Surrogate-model predictions

wurtzite gallium(III) nitride (space group P63mc), defect pair of Mn substituting for Ga and Mn substituting for Ga (Mn(Ga)–Mn(Ga)) by estimated HSE06 hybrid DFT => E_bind (Mn(Ga)^{0} + Mn(Ga)^{0} -> (Mn(Ga)-Mn(Ga))^{0}, positive = bound) 0.56 eV
tetragonal STO (space group I4/mcm), defect pair of a missing Ti atom and Fe substituting for Ti (v(Ti)–Fe(Ti)) by ML-estimated HSE06 hybrid DFT => E_bind (Fe(Ti)^{0} + v(Ti)^{0} -> (Fe(Ti)-v(Ti))^{0}, positive = bound) 0.19 eV
wurtzite BeO (space group P63mc), Fe on Be's site next to interstitial F by surrogate HSE06 hybrid DFT => E_bind (Fe(Be)^{-1} + F(i)^{-1} -> (Fe(Be)-F(i))^{-2}, positive = bound) 0.11 eV
cubic boron arsenide, defect pair of Fe substituting for B and C substituting for As (Fe(B)–C(As)) by surrogate HSE06 hybrid DFT (remark: shallow levels aren't counted) => E(0/-2) - E_VBM 1.26 eV
alpha-stannous oxide, defect pair of an interstitial Co atom and In substituting for Sn (Co(i)–In(Sn)) by ML-HSE06 hybrid DFT => E_bind (In(Sn)^{-1} + Co(i)^{+2} -> (In(Sn)-Co(i))^{+1}, positive = bound) 0.66 eV
diamond-cubic germanium (space group Fd-3m), defect pair of an interstitial F atom and Cr on a lattice site (F(i)–Cr(Ge)) by estimated HSE06 hybrid DFT => E_bind (Cr(Ge)^{0} + F(i)^{-1} -> (Cr(Ge)-F(i))^{-1}, positive = bound) 0.29 eV
monoclinic zirconium dioxide, defect pair of Ge substituting for Zr and Be substituting for Zr (Ge(Zr)–Be(Zr)) by ML-predicted HSE06 hybrid DFT (remark: shallow levels aren't counted) => E_CBM - E(+1/0) 4.44 eV
baddeleyite-type hafnia, defect pair of a missing Hf atom and N substituting for O (v(Hf)–N(O)) by surrogate HSE06 hybrid DFT (remark: shallow levels aren't counted) => E(-2/-3) - E_VBM 3.12 eV
zinc blende gallium(III) arsenide, defect pair of Ti substituting for Ga and In substituting for Ga (Ti(Ga)–In(Ga)) by ML-HSE06 hybrid DFT => E_bind (In(Ga)^{0} + Ti(Ga)^{0} -> (In(Ga)-Ti(Ga))^{0}, positive = bound) 0.02 eV
wurtzite AlN (space group P63mc), Be on Al's site next to interstitial Cl by estimated HSE06 hybrid DFT => E_bind (Be(Al)^{-1} + Cl(i)^{+1} -> (Be(Al)-Cl(i))^{0}, positive = bound) 1.8 eV
InGaZnO4 (IGZO) (space group P2/m), defect pair of an interstitial Cr atom and Ti substituting for Zn (Cr(i)–Ti(Zn)), an ordered alloy by ML-predicted HSE06 hybrid DFT => E_bind (Ti(Zn)^{+2} + Cr(i)^{+1} -> (Ti(Zn)-Cr(i))^{+3}, positive = bound) -0.71 eV
rock salt titanium mononitride, diffusion of the Sr(Ti)-v(Ti) complex by estimated r2SCAN meta-GGA => migration barrier 4.13 eV